Estimates from a network trained on simulations for known or invented materials (not calculations).

ML-DFT-r2SCAN run on a-Al2O3/SnNi interface (remark: a learned potential made the glass; this method failed a lab check) finished: effective work function (EWF) = 4.4 eV
ML-DFT-r2SCAN run on Fe3Au on amorphous ZrO2 (remark: a learned potential made the glass; this method failed a lab check) finished: effective work function (EWF) = 4.4 eV
ML-DFT-r2SCAN run on crystalline Pb3Os on amorphous ZrO2 (remark: a learned potential made the glass; this method failed a lab check) finished: effective work function (EWF) = 4.1 eV
ML-DFT-r2SCAN run on a-ZrO2/crystalline Y3Zr interface (remark: a learned potential made the glass; this method failed a lab check) finished: effective work function (EWF) = 3.5 eV
ML-DFT-r2SCAN run on a-ZrO2/ReZr interface (remark: a learned potential made the glass; this method failed a lab check) finished: effective work function (EWF) = 3.7 eV
ML-DFT-r2SCAN run on crystalline NiRu on amorphous ZrO2 with 2 O/nm² between them (remark: a learned potential made the glass; this method failed a lab check) finished: effective work function (EWF) = 4.8 eV
ML-DFT-r2SCAN run on a-ZrO2/largely disordered AuTl interface (remark: a learned potential made the glass; this method failed a lab check) finished: effective work function (EWF) = 4.1 eV
ML-DFT-r2SCAN run on a-Al2O3/crystalline Ta3Ni interface (remark: a learned potential made the glass; this method failed a lab check) finished: effective work function (EWF) = 4.0 eV